Estimates, from a fitted model

For each compound: ML-estimated tensile modulus [GPa]; ML-estimated highest phonon frequency [cm⁻¹]
Zr0.01Nb0.99Si2, 358 403
Ag2Te0.95Se0.05, 36.3 174
Pr0.8Y0.2, 41.7 128
ZrCo5 (F-43m), 189 318
Er3Fe5S12, 83 378
Mg6Fe6.4Ni9.6As7, 126 327
Si2Ru, 274 488
Tb2Sn2La, 88 168
Zr2.1Ti0.9N1.1C1.8 (P63/mmc), 425 670
CePtSb, 109 170
Ba0.42Ni4Al4.38Sn7.62, 115 313
Sn2N, 75 408
Co1.9Cr0.1FeGe, 201 267
GeIr4, 327 238
Mn0.75Cr0.25B0.97, 381 776
VSi, 285 493